Approximate values from a learned model:

Calculations on KHF2 [R-3m] with ML-HSE06 yield an index of refraction (n) of 1.36.